Machine-learning estimates for materials that may not exist (not simulated directly).

ML-r²SCAN predicts that orthorhombic Pt4Ag3Zn (space group Immm) has a plasma energy of 5.89 eV.
ML-r2SCAN+rVV10 gives orthorhombic ZnSiSb2 (space group Pmma) an E_f of 0.09 eV/atom.
ML-RPBE predicts that the tetragonal CaNiGe(111) surface (space group P4/nmm) has a *OH adsorption energy ΔE from RPBE of -1.13 eV.
ML-HSE06 + spin-orbit coupling gives CdS0.5625Te0.4375/In0.25Al0.75As on InP0.8125Sb0.1875(001) (remark: this method failed a lab check) a VBM of CdS0.5625Te0.4375 relative to In0.25Al0.75As of -0.26 eV.
ML-r2SCAN with HSE06 band edges gives interstitial P in CuInSi2P4 (space group I-4) (in the growth that favours it most) (remark: further charges may be stable) a formation energy with the Fermi level at midgap of 3.13 eV.
ML-r²SCAN predicts that amorphous Lu-Si-Y-Al-O-N (cation ratio Lu:Si:Y:Al = 58:22:11:9, N/(N+O) = 0.43) (remark: a learned potential made the glass) has a dielectric constant κ (static) of 15.5.
ML-r2SCAN+rVV10 with HSE06 band edges predicts that the I-4 Hg2GeSe4 (001)/Fm-3m NaBr (100) interface has a VBM of Hg2GeSe4 relative to NaBr of 1.48 eV.
ML-r²SCAN gives monoclinic AgSrF3 (space group P21/m) an effective mass of holes of 6.0 mₑ.
ML-r2SCAN+rVV10 predicts that the cubic Li2TlSb(111) surface (space group Fm-3m) has an ionization energy of 3.46 eV.
an ML model of the study of adsorption in HSE06+D4 (starting from r2SCAN's structures) gives the (210) surface of ScRh2 (space group Pnma) a HSE06-D4 adsorption energy of OH of -1.54 eV.
ML-r²SCAN predicts that monoclinic Ca2Al2SiO7 (space group P21) has a static dielectric constant ε0 of 9.8.
ML-r2SCAN+rVV10 with HSE06 band edges predicts that P63/mmc Ti2GaC(10-10) on Pnma Nd2S3(101), fit 2 (remark: this method failed a lab check; 4f levels left out) has an n-SBH of -0.21 eV.
ML-r2SCAN+rVV10 with HSE06 band edges gives CuAu (101)/ThO2 (110) (fluorite structure) an n-SBH of 3.58 eV.
ML-r²SCAN predicts that the (112) surface of CaSnGe (space group Cmcm) has a specific surface energy of 0.51 J/m^2.
ML-r2SCAN with HSE06 band edges gives La3Se4 on β-Ga2O3(100) (remark: this method failed a lab check) an n-SBH of 0.08 eV.
ML-r2SCAN+rVV10 predicts that Mg2HOBr (space group P4/mcc) has a bulk modulus B of 52 GPa.